Within ML-r²SCAN, Zn2TeS (Pna21, orthorhombic) is found to have a G of 30 GPa.